{"formula": "SrZn2O3", "sg": "Immm", "case": "N on O's site", "xc": "ML-DFT-HSE06", "remark": "further charges may be stable", "(+1/0) donor level above the valence band [eV]": 0.47}
{"formula": "a-Se₀.₉₂As₀.₀₈", "xc": "ML-DFT-HSE06", "remark": "a learned potential made the glass", "estimated band gap E_g excluding band-tail states [eV]": 2.19}